Surrogate-model predictions

tetragonal Pd4S(001) on an orthorhombic P2O5(100) substrate; ML-estimated r2SCAN+rVV10 (remark: this method failed a lab check: work of separation); work of separation 0.51 J/m²